Q: What does ML-r2SCAN+rVV10 give for monolayer GaTe on Pb(111)?
A: The unrelaxed work of separation is 0.33 J/m².

Task: estimate the ML-r2SCAN+rVV10 result for 27.4In2O3–48.4WO3–24.2SnO2 glass (mol%) (remark: a learned potential made the glass).
Answer: Young's modulus 76 GPa

Q: What does ML-r2SCAN+rVV10 with HSE06 band edges give for CdCl2(0001) on top of RbLuS2(0001)?
A: The valence offset (film less substrate) is -4.64 eV.

Task: estimate the ML-r2SCAN+rVV10 result for the Ti-terminated Ti5Si3(0001)/Ru(0001) interface (remark: this method failed a lab check).
Answer: work of separation 4.52 J/m²

Q: What does ML-DFT (r2SCAN) give for B2 Si1 Ta5 [No. 140]?
A: The plasma frequency is 3.47 eV.

Q: What does ML-DFT (r2SCAN) give for the (101) facet of B3 Cr3 Rh2 [No. 121]?
A: The surface energy is 2.44 J/m².

Q: What does ML-r2SCAN+rVV10 with HSE06 band edges give for a vacant strontium site in S2 Sr1 [No. 15] (remark: further charges may be stable)?
A: The transition level above valence band (0/-1) is 0.79 eV.

Task: estimate the ML-r2SCAN+rVV10 result for the TiSi(110)/In(101) interface (remark: this method failed a lab check).
Answer: work of separation 1.53 J/m²

Task: estimate the ML-DFT (r2SCAN) result for a dilute Mo solute in Ti [No. 194].
Answer: heat of solution from its element 0.59 eV

Q: What does ML-DFT (r2SCAN) give for ScV5Cu8 [P-4m2]?
A: The phonon-limited resistivity at 300 K is 62 μΩ cm.

Task: estimate the ML-DFT (r2SCAN) result for CaPt5 [P6/mmm].
Answer: plasma frequency 5.21 eV

Q: What does ML-r2SCAN+rVV10 give for TbZn(111) on top of Pt(111) (remark: this method failed a lab check)?
A: The work of separation is 4.59 J/m².

Q: What does ML-DFT (r2SCAN) give for As1 Ca1 O6 V1 [No. 14]?
A: The estimated band gap is 2.96 eV.

Q: What does ML-HSE06 on a learned potential's paths give for O migration by the vacancy mechanism in HfZr3O8 [P-1] (charge: -2, path: the easiest)?
A: The migration barrier is 0.79 eV.

Task: estimate the ML-hybrid DFT (HSE06) result for F3 O6 Rh2 S2 Y1 [No. 60].
Answer: electronic permittivity 3.36

Q: What does ML-r2SCAN on a learned potential's paths give for migration of the tin interstitial in Sn4 Y5 [No. 62] (path: the easiest)?
A: The migration barrier is 0.64 eV.